- rhombohedral Y<sub>5</sub>Sn<sub>2</sub>Au<sub>7</sub> [No. 148]: ML-r2SCAN shear modulus 31.3 GPa
- tetragonal Cu<sub>2</sub>TaS<sub>4</sub> [No. 121]: ML-r²SCAN+D4 shear modulus 14.7 GPa
- SmP₅O₁₄ [P2₁/c, monoclinic]: ML-r2SCAN shear modulus 33.5 GPa
- monoclinic C<sub>16</sub>H<sub>19</sub>NO<sub>2</sub> [No. 4]: ML-r2SCAN shear modulus 4.68 GPa
- trigonal FeMoF<sub>6</sub> [No. 151]: ML-r²SCAN+rVV10 shear modulus 31.6 GPa
- rhombohedral ZnGa<sub>2</sub>Al<sub>4</sub> [No. 166]: ML-r2SCAN shear modulus 21.7 GPa
- orthorhombic CsGeIClF [No. 24]: ML-r²SCAN+rVV10 shear modulus 7.2 GPa
- monoclinic CdFeNi<sub>5</sub>BiPt<sub>4</sub> [No. 10]: ML-r2SCAN shear modulus 57 GPa
- orthorhombic TiMn<sub>6</sub>Be<sub>22</sub>Co<sub>3</sub>Si<sub>6</sub> [No. 25]: ML-r2SCAN shear modulus 154 GPa
- tetragonal Ag<sub>2</sub>MgAlTe<sub>4</sub> [No. 121]: ML-r²SCAN+rVV10 shear modulus 8.1 GPa
- monoclinic MnNiO<sub>3</sub> [No. 15]: ML-r²SCAN+U shear modulus 95 GPa
- orthorhombic Mn<sub>2</sub>CoPtIn<sub>4</sub> [No. 38]: ML-r2SCAN shear modulus 37.3 GPa
- cubic YCu<sub>4</sub>Au [No. 221]: ML-r2SCAN shear modulus 39.9 GPa
- VNi15Sb4 [P4/mmm]: ML-r2SCAN shear modulus 76 GPa
- Li2In2Bi2Sb5P [Pmn21]: ML-r2SCAN shear modulus 14.6 GPa
- monoclinic SrCu<sub>2</sub>SiS<sub>4</sub> [No. 4]: ML-r²SCAN+rVV10 shear modulus 24.5 GPa